Output of a DFT surrogate for possibly hypothetical materials (not first-principles results).

monoclinic strontium magnesium zinc oxide SrMg7Zn56O64 (space group Cm) by ML-r2SCAN => mean lattice thermal conductivity with one isotope of each element at 300 K by the Boltzmann equation in r2SCAN 14.4 W/(m K)
La4N2Se3 (space group C2/c) by ML-r²SCAN+rVV10 => hole mass 1.43 m_e